compound & symmetry & case & method & remark & result \\
\hline
AlP & F-43m & Mg atom occupying an Al lattice site & ML-r²SCAN with HSE06 band edges & further charges may be stable & transition level above valence band (0/-1) 0.29 eV \\
Sr2AcSi2S7 & R3m & (11-20) facet & ML-r2SCAN meta-GGA & - & ionization energy 4.86 eV \\
Ba5Fe2Cu2Te6O17 & P4/mmm & - & ML-r2SCAN meta-GGA & - & bulk modulus 72 GPa \\
Al & P63/mmc & dilute Ru solute & ML-r2SCAN meta-GGA & - & heat of solution from its element -1.83 eV \\
Hf5Ti4Mn3N16 & P2/m & - & ML-r2SCAN meta-GGA & - & formation energy -1.42 eV per atom \\
Pr3CCl5 & P-1 & - & ML-r²SCAN+rVV10 & - & hole mass 2.58 m_e \\
La2O3 & Ia-3 & O vacancy, at the allowed chemical potentials that minimize its formation energy & ML-r²SCAN with HSE06 band edges & further charges may be stable & formation energy with Fermi level in mid gap -1.72 eV \\
RhGa/Si(110) & - & - & ML-r2SCAN meta-GGA & - & interface energy 0.25 J/m² \\
a-Si0.68Zr0.32O2 & - & - & ML-r2SCAN meta-GGA & a learned potential made the glass & static dielectric constant 7.09 \\
NbVW2S8 & Pmm2 & - & ML-r²SCAN+rVV10 & - & plasma frequency 1.20 eV \\
Hg0.1875Cd0.25Mg0.5625Te–ZnMgTe (Zn content 50%) heterointerface grown on MgTe(001) & - & - & ML-HSE06 + spin-orbit coupling & this method failed a lab check & electron barrier from the first layer into the second 0.50 eV \\
Sr2Au3Bi & P21/m & - & ML-r2SCAN meta-GGA & without LO-TO splitting & highest zone-center phonon 144 cm⁻¹ \\
Sm3Sb5O12 & R-3c & Sb vacancy, in the growth that favours it most & ML-r²SCAN with HSE06 band edges & further charges may be stable & formation energy with Fermi level in mid gap 2.61 eV \\
Ba2Sr2SbBr5 & C2/m & - & ML-r2SCAN meta-GGA & - & formation energy -2.17 eV per atom \\
Li2MgSe2 & P3m1 & Li on Mg's site & ML-r²SCAN+rVV10 with HSE06 band edges & further charges may be stable & transition level above valence band (+1/0) 0.38 eV \\
InAlAs2 & I-42d & Fe on In's site & ML-r²SCAN+rVV10 with HSE06 band edges & further charges may be stable & transition level above valence band (0/-1) 0.87 eV \\
Ca3MnTe4 & Pm-3m & - & ML-r²SCAN+rVV10 & - & shear modulus 28.0 GPa \\
AlGaP (Al content 12.5%)–GaAsP (P content 50%) heterointerface grown on GaAs(001) & - & - & ML-HSE06 + spin-orbit coupling & this method failed a lab check & electron barrier from the first layer into the second 0.27 eV \\
CsTl2F7 & Cmmm & - & ML-r2SCAN meta-GGA & - & hole mass 4.5 m_e \\
CdGeN2 & Pna21 & - & ML-r²SCAN+rVV10 & - & mean lattice thermal conductivity with one isotope of each element at 300 K by the Boltzmann equation in r2SCAN 27.2 W/(m K) \\
Ce3Mn4Ge4 & Immm & (001) surface & ML-RPBE & - & adsorption energy of H by RPBE -0.69 eV \\
BaSi6ON8 & Imm2 & Al on Si's site & ML-r²SCAN with HSE06 band edges & further charges may be stable & transition level above valence band (0/-1) 0.97 eV \\
Sc(0001) on In2O3(01−12) (corundum structure) & - & - & ML-r²SCAN+rVV10 & this method failed a lab check & work of separation 4.56 J/m² \\
RbBr(100) on top of SiC(110) [F-43m], coincidence cell 3 & - & - & ML-r²SCAN+rVV10 with HSE06 band edges & - & valence offset (film less substrate) -1.83 eV \\
Sc4RuRh & P4/mmm & - & ML-r2SCAN meta-GGA & - & plasma frequency 2.94 eV \\
InAs(111)A on top of CaF2(111) & - & - & ML-r²SCAN+rVV10 with HSE06 band edges & - & valence offset (film less substrate) 5.82 eV \\
RbAlCl4 & Pnma & - & ML-HSE06 hybrid DFT & - & estimated band gap 6.88 eV \\
MgB2O3F2 & P21 & - & ML-r2SCAN meta-GGA & - & electronic permittivity by r2SCAN 2.26 \\
Re3Ga/amorphous HfO2 interface & - & - & ML-r2SCAN meta-GGA & a learned potential made the glass; this method failed a lab check & effective work function 4.08 eV \\
GaAs–InAlP (In content 18.75%) heterointerface grown on Ge(110) & - & - & ML-HSE06 + spin-orbit coupling & this method failed a lab check & hole barrier from the first layer into the second 0.87 eV \\
AgGaSiS4 & I-4 & - & ML-r2SCAN meta-GGA & without LO-TO splitting & highest zone-center phonon 512 cm⁻¹ \\
TaB(010) with an Ir(100) overlayer & - & - & ML-r²SCAN+rVV10 & this method failed a lab check & work of separation 6.96 J/m² \\